Estimates for ideal, clean interfaces

Crystal  Method  Remark  W_sep [J/m²]
Hf(10-11) (P6_3/mmc) deposited on Mo2N(001) (I4_1/amd)  ML-r2SCAN+rVV10  -  4.5
FePd(001) (P4/mmm) deposited on La3TaO7(001) (Cmcm)  ML-r2SCAN+rVV10  this method failed a lab check: work of separation  1.7
V3Si(111) (Pm-3n) deposited on BN(0001) (P6_3/mmc)  ML-r2SCAN+rVV10  this method failed a lab check: work of separation  1
PtTe2(0001) (P-3m1) deposited on PbClF(001) (P4/nmm)  ML-r2SCAN+rVV10  this method failed a lab check: work of separation  0.2
V-terminated V3Si(001)/AgMg(110) interface  ML-r2SCAN+rVV10  this method has passed no lab check, and failed one on pairs that react  2.4
RuAl(100) (Pm-3m) deposited on Sn(101) (I4_1/amd)  ML-r2SCAN+rVV10  -  4
Nb5Ge3(110) (I4/mcm) deposited on MgSc2S4(100) (Fd-3m)  ML-r2SCAN+rVV10  this method failed a lab check: work of separation  2.6
I41md NbP(001) on Pm-3m YZn(100)  ML-r2SCAN+rVV10  -  3.5
VIr3(100) (Pm-3m) deposited on LiTl(100) (Pm-3m)  ML-r2SCAN+rVV10  -  2.9
Pm-3m AuZn(110) on P-3m1 Ag2BaS2(10-11)  ML-r2SCAN+rVV10  this method failed a lab check: work of separation  1
Mg2PN3(100) (Cmc2_1) deposited on RuAl2(111) (Fddd)  ML-r2SCAN+rVV10  -  1.7
Cs2PbCl6(100) (Fm-3m) deposited on BaTiF6(01-12) (R-3m)  ML-r2SCAN+rVV10  -  0.2
P63/mmc Zr(0001) on I4/mmm Bi2O2Se(112)  ML-r2SCAN+rVV10  this method failed a lab check: work of separation  4.3
Mo(111) (Im-3m) deposited on Ni3Si(111) (Pm-3m)  ML-r2SCAN+rVV10  -  4.1
AlTi4N3(0001) (P6_3/mmc) deposited on Al2O3(0001) (R-3c)  ML-r2SCAN+rVV10  this method failed a lab check: work of separation  1.6
NiSb(10-11) (P6_3/mmc) deposited on Al(100) (Fm-3m)  ML-r2SCAN+rVV10  -  3
In(110) (I4/mmm) deposited on NbB(010) (Cmcm)  ML-r2SCAN+rVV10  -  3.5
P4/mmm CoPt(001) on Cmcm FeAl6(100)  ML-r2SCAN+rVV10  -  4.5
Ti2O(01-11) (P-3m1) deposited on LaMg(111) (Pm-3m)  ML-r2SCAN+rVV10  -  1.8
Ti5Si4(101) (P4_12_12) deposited on P(010) (Cmce)  ML-r2SCAN+rVV10  this method failed a lab check: work of separation  2
YH2(111) (Fm-3m) deposited on LaCuO2(01-12) (R-3m)  ML-r2SCAN+rVV10  this method failed a lab check: work of separation  1.3
Pnnm CuSe2(010) on P42/nmc HfO2(100)  ML-r2SCAN+rVV10  this method failed a lab check: work of separation  0.7
Fd-3m LaNi2(100) on Cmc21 K2Se3(010)  ML-r2SCAN+rVV10  this method failed a lab check: work of separation  2.5
MgCu2(100) (Fd-3m) deposited on ZnS(110) (F-43m)  ML-r2SCAN+rVV10  this method failed a lab check: work of separation  1.1
Mn2Au(110) (I4/mmm) deposited on CaAgAs(10-10) (P-62m)  ML-r2SCAN+rVV10  this method failed a lab check: work of separation  2
Ag2BaGeS4(100) (I-42m) deposited on GeS2(001) (P2_1/c)  ML-r2SCAN+rVV10  -  0.2
YP(100) (Fm-3m) deposited on SrRuO3(010) (Pnma)  ML-r2SCAN+rVV10  -  3.3
I4/mmm Ba2ZrS4(001) on P63mc CdS(11-20)  ML-r2SCAN+rVV10  -  0.8
Sc5Si3(10-10) (P6_3/mcm) deposited on ZnO(11-20) (P6_3mc)  ML-r2SCAN+rVV10  this method failed a lab check: work of separation  2.7
AlF3(10−10)/AgMg(110) interface  ML-r2SCAN+rVV10  this method failed a lab check: a work of adhesion's change between two substrates  1
Ra(110) (Im-3m) deposited on AlNbO4(001) (C2/m)  ML-r2SCAN+rVV10  this method failed a lab check: work of separation  0.8
VSi-terminated V3Si(001)/Tl(0001) interface  ML-r2SCAN+rVV10  this method has passed no lab check, and failed one on pairs that react  1.9